Machine-learning estimates, not calculations

[surrogate r²SCAN+rVV10] TiAl (110)/CaZn2As2 (10-11) junction (remark: this method failed a lab check: work of separation): work of separation W_sep = 1.48 J m-2
[surrogate r²SCAN+rVV10] Fm-3m Ni(100) on P3221 SiO2(01-11) (remark: this method failed a lab check: work of separation): work of separation W_sep = 2.04 J m-2
[surrogate r²SCAN+rVV10] Ti2O (01-11)/Pd (100) junction: work of separation W_sep = 4.5 J m-2
[surrogate r²SCAN+rVV10] RuAl (110)/Sc-terminated ScB2 (11−21) interface (remark: this method has passed no lab check, and failed one on pairs that react): work of separation W_sep = 2.79 J m-2
[surrogate r²SCAN+rVV10] Bi2Ir2O7 (100)/BaSiF6 (10-10) junction (remark: this method failed a lab check: work of separation): work of separation W_sep = 0.36 J m-2
[surrogate r²SCAN+rVV10] Mo (111)/Ag2SO4 (001) junction (remark: this method failed a lab check: work of separation): work of separation W_sep = 2.26 J m-2
[surrogate r²SCAN+rVV10] GdAlO3 (100)/MgSc2S4 (110) junction: work of separation W_sep = 1.21 J m-2
[surrogate r²SCAN+rVV10] Fe4N (100)/Bi2GeO5 (100) junction (remark: this method failed a lab check: work of separation): work of separation W_sep = 3.13 J m-2
[surrogate r²SCAN+rVV10] SrPd5 (0001)/CaZn2P2 (0001) junction (remark: this method failed a lab check: work of separation): work of separation W_sep = 2.27 J m-2
[surrogate r²SCAN+rVV10] Fm-3m YH2(110) on P6/mmm ZrB2(11-20): work of separation W_sep = 2.11 J m-2
[surrogate r²SCAN+rVV10] NbIr3 (100)/Zn (10-10) junction: work of separation W_sep = 4.22 J m-2
[surrogate r²SCAN+rVV10] ZnSnAs2 (110)/InAs (110) junction: work of separation W_sep = 1.43 J m-2